ML-r2SCAN with HSE06 band edges gives the VRh₃–AlN(0001) interface (remark: this method failed a lab check) an n-type SBH of 3.31 eV.